tetragonal CdSnAs2 (110) grown on L12 CuAu3 (110)
functional: ML-r2SCAN+rVV10
remark: this method failed a lab check
work of separation (WoS): 1.73 J/m^2

Pnma Cr3C2(001) on Pm-3m KMnF3(100)
functional: ML-r2SCAN+rVV10 with HSE06 band edges
remark: this method failed a lab check
electron injection barrier: 2.60 eV

monoclinic Ni3Sn4 (100) grown on monoclinic Y2MoO6 (010)
functional: ML-r2SCAN+rVV10
remark: this method failed a lab check
work of separation (WoS): 1.29 J/m^2

RbZnBrAt2 in P4/mbm
functional: ML-DD-RSH-CAM with spin-orbit coupling
predicted VBM–CBM gap: 2.95 eV

Ba2Mg6P5H in C2, #5
functional: ML-r2SCAN+rVV10
CBM effective mass: 0.53 m_0

junction between Bi0.5La0.5ScO3 and PbSnO3, strained to BaTiO3 (001)
functional: an ML model of a dielectric-dependent hybrid with spin–orbit coupling
remark: this method failed a lab check
barrier height for electrons going from La0.5Bi0.5ScO3 to PbSnO3: -0.96 eV

Al2O3 with a crystalline Ni3W overlayer
functional: ML-r2SCAN meta-GGA
remark: a learned potential made the glass; this method failed a lab check
effective work function: 4.55 eV

In0.3125Ga0.6875As0.125P0.875/In0.3125Ga0.6875As on InP(001)
functional: ML-HSE06 with spin–orbit coupling
remark: this method failed a lab check
barrier height for holes going from In0.3125Ga0.6875As0.125P0.875 to In0.3125Ga0.6875As: -0.18 eV

Ba2La2CoMo2O12 in P21/c
functional: ML-r2SCAN+U
mh*: 7.7 m_0

crystalline WAlC2 on amorphous Al2O3 with 4.5 O/nm² between them
functional: ML-r2SCAN meta-GGA
remark: a learned potential made the glass
work of adhesion Wad for rigid separation: 2.49 J/m^2

H18AuC13IN5 in P-1, #2
functional: ML-HSE06 hybrid DFT
predicted VBM–CBM gap: 3.33 eV

tetragonal Sn (100) grown on tetragonal AlInP2 (112) [zincblende (110)]
functional: ML-r2SCAN+rVV10
remark: this method failed a lab check
work of separation (WoS): 0.77 J/m^2

Te in P3_121, #152, substitutional antimony impurity (Sb_{Te}), Δμ at the growth limit of lowest defect ΔHf
functional: ML-r2SCAN+rVV10 with HSE06 band edges
remark: further charges may be stable
formation energy with the Fermi level at midgap: 0.29 eV

Zr(0001) on MgGa2O4(001) (spinel structure)
functional: ML-r2SCAN+rVV10
remark: this method failed a lab check
interfacial cleavage energy: 2.19 J/m^2

Be6Si2Sn4As7P5 in R-3, #148, aluminum atom occupying a tin lattice site (Al_{Sn}), Δμ at the growth limit of lowest defect ΔHf
functional: ML-r2SCAN with HSE06 band edges
remark: further charges may be stable
formation energy with the Fermi level at midgap: -0.10 eV

MgCo3B2 in P6_422, #181
functional: ML-r2SCAN meta-GGA
formation energy per atom: -0.16 eV/atom

BaV10O17 in C2/c
functional: ML-HSE06 hybrid DFT
predicted VBM–CBM gap: 1.38 eV

cubic Nb3Ge (100) grown on orthorhombic Sr2Ta2O7 (010)
functional: ML-r2SCAN+rVV10
remark: this method failed a lab check
work of separation (WoS): 1.59 J/m^2

Fm-3m Fe3Al(110) on Pnma CaZrO3(010)
functional: ML-r2SCAN+rVV10
remark: this method failed a lab check
work of separation (WoS): 1.61 J/m^2

Ba2Lu2Hf3Ni in Pmc2_1, #26
functional: ML-r2SCAN meta-GGA
formation energy per atom: 0.02 eV/atom

junction between GaSb0.3125As0.6875 and GaSb0.125As0.875, strained to InP (001)
functional: ML-HSE06 with spin–orbit coupling
remark: this method failed a lab check
barrier height for electrons going from GaAs0.6875Sb0.3125 to GaAs0.875Sb0.125: -0.11 eV

SrSn2Te3 in P-3m1, #164
functional: ML-r2SCAN meta-GGA
bulk modulus B: 40.3 GPa

amorphous silicon strontium yttrium oxynitride (Si0.52Sr0.38Y0.1O1.142N0.285)
functional: ML-HSE06 hybrid DFT
remark: a learned potential made the glass
predicted bandgap with tail states: 4.27 eV

Fm-3m PaAs(100) on F-43m AlP(100)
functional: ML-r2SCAN+rVV10 with HSE06 band edges
remark: this method failed a lab check
electron injection barrier: 0.66 eV